At the ML-DFT-r2SCAN level, Sr₂Al₄Ge₃W₄ (space group P2₁/m, monoclinic) shows an interband imaginary permittivity ε″ at 2 eV of 20.
According to ML-DFT-r2SCAN, TaNbGe4 (space group C2/m) has an interband imaginary permittivity ε″ at 2 eV of 25.
At the ML-DFT-r2SCAN level, Ir₃AgCu₂Fe₃S₁₂ (space group Cmcm, orthorhombic) shows an interband imaginary permittivity ε″ at 2 eV of 12.
According to ML-DFT-r2SCAN, RhCo₇Zn₄₈Al₈ (space group P4mm, tetragonal) has an interband imaginary permittivity ε″ at 2 eV of 34.
According to ML-DFT-r2SCAN, CaNi2Cu3 (space group Cmcm) has an interband imaginary permittivity ε″ at 2 eV of 16.
According to ML-DFT-r2SCAN, Y₂In₁₄Si₃Ag₁₄Au₂₂ (space group P1, triclinic) has an interband imaginary permittivity ε″ at 2 eV of 18.
According to ML-DFT-r2SCAN, Au₆PtMgBa₂ (space group Pmm2, orthorhombic) has an interband imaginary permittivity ε″ at 2 eV of 13.
According to ML-DFT-r2SCAN, GaAu₈Mg₂ (space group Imm2, orthorhombic) has an interband imaginary permittivity ε″ at 2 eV of 14.
According to ML-DFT-r2SCAN, Ag₄In₂La (space group I4/mmm, tetragonal) has an interband imaginary permittivity ε″ at 2 eV of 20.
According to ML-DFT-r2SCAN, Mg4TlCu3 (space group P4/mmm) has an interband imaginary permittivity ε″ at 2 eV of 16.
According to ML-DFT-r2SCAN, In₂Pt₆Sb (space group C2/m, monoclinic) has an interband imaginary permittivity ε″ at 2 eV of 20.
At the ML-DFT-r2SCAN level, CuCr₂As (space group P1̄, triclinic) shows an interband imaginary permittivity ε″ at 2 eV of 18.
At the ML-DFT-r2SCAN level, RhIn₂Ti₂Mg (space group Cm, monoclinic) shows an interband imaginary permittivity ε″ at 2 eV of 23.
At the ML-DFT-r2SCAN level, CuPd₆Ba₂P (space group C2/m, monoclinic) shows an interband imaginary permittivity ε″ at 2 eV of 19.
According to ML-r2SCAN+rVV10, PdNi₃Se₈ (space group C2/m, monoclinic) has an interband imaginary permittivity ε″ at 2 eV of 22.
According to ML-r2SCAN+rVV10, LaTb3NdTe5 (space group Pmmm) has an interband imaginary permittivity ε″ at 2 eV of 2.8.